Surrogate-model predictions (not simulated directly)

When the (11-20) surface of Al8Ga8B8Se3S3 in R-3c is calculated with ML-DFT-r2SCAN, the IP is 4.78 eV.